Estimates for ideal, clean interfaces

Sr₃BiN(110) (Pm3̄m)/SiC(110) (F4̄3m) was studied in ML-r²SCAN+rVV10, where its ideal work of separation (W_sep) equals 1.98 J/m2.
Fm-3m Cu(110) on P212121 GeF2(101) was studied in ML-r²SCAN+rVV10 (remark: this method failed a lab check: work of separation), where its ideal work of separation (W_sep) equals 0.9 J/m2.
Within ML-r²SCAN+rVV10, LaMg₂(111) (Fd3̄m)/HfS₂(0001) (P3̄m1) (remark: this method failed a lab check: work of separation) is found to have an ideal work of separation (W_sep) of 1.61 J/m2.
NbO(110) (Pm3̄m)/Pt(111) (Fm3̄m) was studied in ML-r²SCAN+rVV10, where its ideal work of separation (W_sep) equals 3.46 J/m2.
AuSn(101̄1) (P6₃/mmc)/SrTl(110) (Pm3̄m) was studied in ML-r²SCAN+rVV10, where its ideal work of separation (W_sep) equals 1.66 J/m2.
NbRu(111) (P4/mmm)/Pd₃Te₂(010) (Cmcm) was studied in ML-r²SCAN+rVV10, where its ideal work of separation (W_sep) equals 3.45 J/m2.
Within ML-r²SCAN+rVV10, YScO₃(100) (Pnma)/ZnGeAs₂(110) (I4̄2d) is found to have an ideal work of separation (W_sep) of 1.15 J/m2.
Within ML-r²SCAN+rVV10, F-43m YNiSb(110) on R-3m RbLaS2(10-14) is found to have an ideal work of separation (W_sep) of 0.86 J/m2.
the HfSiO₄(101)–Ta(110) interface was studied in ML-r²SCAN+rVV10 (remark: this method failed a lab check: a work of adhesion's change between two substrates), where its separation work equals 1.8 J/m2.
the ScN(001)–Al(001) interface was studied in ML-r²SCAN+rVV10 (remark: this method failed its lab check), where its separation work equals 1.1 J/m2.
DyH₂(111) (Fm3̄m)/K₃Bi(0001) (P6₃/mmc) was studied in ML-r²SCAN+rVV10 (remark: this method failed a lab check: work of separation), where its ideal work of separation (W_sep) equals 0.51 J/m2.
Within ML-r²SCAN+rVV10, Ta₄N₅(100) (I4/m)/CoGa₃(001) (P4₂/mnm) is found to have an ideal work of separation (W_sep) of 2.48 J/m2.
ZrGe(001) (Pnma)/Ir₂Si(001) (Pnma) was studied in ML-r²SCAN+rVV10, where its ideal work of separation (W_sep) equals 3.32 J/m2.
Mo₃Si(100) (Pm3̄n)/ScAl₃(111) (Pm3̄m) was studied in ML-r²SCAN+rVV10, where its ideal work of separation (W_sep) equals 3.46 J/m2.
Within ML-r²SCAN+rVV10, CrO₂(100) (P4₂/mnm)/Ti₃AlC(100) (Pm3̄m) is found to have an ideal work of separation (W_sep) of 3.91 J/m2.
Within ML-r²SCAN+rVV10, MgTe(101̄0) (P6₃mc)/CaMoO₄(112) (I4₁/a) is found to have an ideal work of separation (W_sep) of 0.84 J/m2.
Within ML-r²SCAN+rVV10, P4/mmm CoPt(001) on P42/mnm MnF2(101) (remark: this method failed a lab check: work of separation) is found to have an ideal work of separation (W_sep) of 1.11 J/m2.
Fm-3m Cu(110) on Fm-3m Al(110) was studied in ML-r²SCAN+rVV10, where its ideal work of separation (W_sep) equals 3.12 J/m2.
Within ML-r²SCAN+rVV10, R3m InSe(0001) on Fm-3m HfO2(111) is found to have an ideal work of separation (W_sep) of 0.27 J/m2.
Within ML-r²SCAN+rVV10, Mg(0001) (P6₃/mmc)/NbIr(101) (P4/mmm) is found to have an ideal work of separation (W_sep) of 2.57 J/m2.
Within ML-r²SCAN+rVV10, Cu₂SnTe₃(010) (Imm2)/Ga(111) (Cmce) is found to have an ideal work of separation (W_sep) of 0.85 J/m2.
YB₁₂(111) (Fm3̄m)/IrGe₄(0001) (P3₁21) was studied in ML-r²SCAN+rVV10, where its ideal work of separation (W_sep) equals 2.96 J/m2.
Within ML-r²SCAN+rVV10, Fd-3m PrPt2(111) on P4/nmm AgLaOS(001) (remark: this method failed a lab check: work of separation) is found to have an ideal work of separation (W_sep) of 2.42 J/m2.
Within ML-r²SCAN+rVV10, Fm-3m Cu(110) on P4/mbm V3B2(110) is found to have an ideal work of separation (W_sep) of 4.41 J/m2.